These calculated values have been blurred a little, so none is exact

We ran approximate HSE06 on a pair made of a P substitutional on Si and a Be substitutional on Si in 4H-SiC and found that its binding energy E_b for Be_Si′′ + P_Si• → (Be_Si-P_Si)′ (positive means attraction) is 1.44 eV.